Estimated by a model fitted to DFT

compound, space group, system, functional, remark, result
α-Al2O3, -, B on Al's site next to Ti on Al's site, ML-HSE06, shallow levels aren't counted, 0/-1 level relative to the VBM 5.94 eV
polar orthorhombic HfO2, Pca21, Si in place of one O atom next to a Fe atom at an interstitial site, ML-HSE06, shallow levels aren't counted, +1/0 ionization level above the VBM 3.11 eV
zircon-type HfSiO4, -, Ti on Hf's site next to Zr on Hf's site, ML-estimated HSE06, shallow levels aren't counted, transition level above valence band (-1/-2) 6.22 eV
zinc-blende GaAs, -, Li on the Ga site beside Ca in place of one Ga atom, estimated HSE06, shallow levels aren't counted, location of ε(0/-1) above the valence band edge 0.14 eV
monoclinic ZrO2, -, In on Zr's site next to La on Zr's site, ML-predicted HSE06, shallow levels aren't counted, (0/-2) level measured from the valence band maximum 1.31 eV
β-Si3N4, -, rhenium replacing a silicon atom paired with a tin atom occupying a silicon site, surrogate HSE06, shallow levels aren't counted, -1/-2 charge-state transition energy above the VBM 4.19 eV
4H-SiC, -, In atom occupying a C site next to N substituting for C, ML-HSE06, shallow levels aren't counted, +1/0 charge-state transition energy above the VBM 1.15 eV
B4 ZnO, -, P_O-Li_i complex, ML-estimated HSE06, shallow levels aren't counted, transition level above valence band (+1/0) 0.98 eV